Estimates from a network trained on simulations for real and hypothetical materials

ML-r2SCAN meta-GGA predicts that TiNbGaSn [I-42d] has a reflectance (633 nm) of 50 %.
ML-r2SCAN meta-GGA predicts that Ga5NFe4 [P4/mmm] has a reflectance (633 nm) of 53 %.
ML-r2SCAN meta-GGA predicts that LaCu4Zn [F-43m] has a reflectance (633 nm) of 63 %.
ML-r2SCAN meta-GGA predicts that Ta4Tl2Hg3S9 [P3m1] has a reflectance (633 nm) of 35 %.
ML-r2SCAN meta-GGA gives Hf4SnMo [C2/m] a reflectance (633 nm) of 52 %.
ML-r2SCAN meta-GGA gives Sr4Ni2Zn3 [C2/m] a reflectance (633 nm) of 59 %.
ML-r2SCAN meta-GGA predicts that LaZrNi2 [Amm2] has a reflectance (633 nm) of 55 %.
ML-r2SCAN meta-GGA predicts that La4Mg7ZnRh8 [P-31m] has a reflectance (633 nm) of 58 %.